Surrogate-model predictions

Q: What does ML-estimated HSE06 give for an As atom occupying a N site next to a Sr atom occupying an Al site in wurtzite AlN?
A: The binding energy at E_F = the valence band's top is 2.34 eV.

Q: What does ML-predicted HSE06 give for the Nb_Hf-C_i pair in monoclinic HfO2 (space group P21/c)?
A: The association energy for Nb_Hf(+1) + C_i(+4) → Nb_Hf–C_i(+5) is -0.63 eV.

Q: What does surrogate r2SCAN give for the Ba_Be–V_Be complex [-2] in BeO (space group P63mc) (wurtzite)?
A: The energy barrier for diffusion (excluding formation) is 3.03 eV.

Q: What does estimated HSE06 give for the Ca_Y-F_i complex in cubic Y2O3 (space group Ia-3) (remark: shallow levels aren't counted)?
A: The 0/-1 thermodynamic level (from VBM) is 1.28 eV.

Q: What does ML-HSE06 give for the Cl_i defect directly beside one Au atom in place of a host Si atom in diamond cubic Si?
A: The binding energy for Au_Si(0) + Cl_i(+1) → Au_Si–Cl_i(+1) is 0.85 eV.

Q: What does ML-predicted r2SCAN give for the Mo_Zn-V_Zn pair in charge state +2 in ZnS (space group F-43m) (zinc-blende)?
A: The diffusion barrier is 1.93 eV.

Q: What does surrogate HSE06 give for the C_Cu-Re_Cu complex in cuprite Cu2O (remark: shallow levels aren't counted)?
A: The location of ε(+3/+2) above the valence band edge is 0.1 eV.

Q: What does ML-estimated HSE06 give for C on Ga's site next to interstitial N in beta-Ga2O3 (space group C2/m)?
A: The binding energy associated with C_Ga(+2) + N_i(+2) → C_Ga–N_i(+4) is 1.24 eV.

Q: What does surrogate HSE06 give for N on O's site next to Re on Al's site in corundum (Al2O3) (remark: shallow levels aren't counted)?
A: The ε(-2/-3) above the valence band maximum is 7.95 eV.

Q: What does estimated HSE06 give for In migration by the interstitial mechanism in SiC (space group F-43m) (3C, charge +3)?
A: The energy barrier for diffusion (excluding formation) is 3.38 eV.

Q: What does surrogate r2SCAN give for substitutional Cu on the Al sublattice diffusing with a Al vacancy in Al (space group Fm-3m) (fcc)?
A: The migration barrier is 0.75 eV.

Q: What does surrogate r2SCAN give for In in interstitial configuration in the +1 charge state in LaAlO3 (space group R-3c) (rhombohedral)?
A: The kinetic barrier to long-range diffusion is 1.03 eV.